# Estimates from a network trained on simulations for known or invented materials (not first-principles results)

ML-r2SCAN+rVV10 run on orthorhombic Na2Cd3SiSnSe7 in Cmcm finished: shear elastic modulus = 14 GPa